# Neural-network predictions (not first-principles results)

Formula & Space group & Method & Result \\
\hline
Sr$_{2}$SnSe$_{2}$S$_{2}$ & P2$_{1}$/m & ML-HSE06, on the structure from r2SCAN+rVV10 & electronic permittivity in HSE06 5.27 \\
BiGaS$_{3}$ (31$\bar{1}$) surface & P2$_{1}$/m & ML-r2SCAN+rVV10 & surface energy 0.34 J/m2 \\